Machine-learning estimates, not calculations

According to ML-r2SCAN+rVV10, orthorhombic CaCl$_{2}$(010) covered by monoclinic Nb$_{2}$Se$_{3}$(10$\bar{1}$) (remark: this method failed a lab check: work of separation) has a W$_{sep}$ of 0.23 J m⁻².
At the ML-r2SCAN+rVV10 level, cubic Pt(110) covered by cubic SrTl(111) shows a W$_{sep}$ of 3.19 J m⁻².
At the ML-r2SCAN+rVV10 level, hexagonal PtSb(10$\bar{1}$0) covered by orthorhombic Ru$_{5}$Si$_{3}$(110) shows a W$_{sep}$ of 2.72 J m⁻².
According to ML-r2SCAN+rVV10, orthorhombic AgCuS(010) covered by tetragonal Gd$_{2}$BiO$_{2}$(001) (remark: this method failed a lab check: work of separation) has a W$_{sep}$ of 2.12 J m⁻².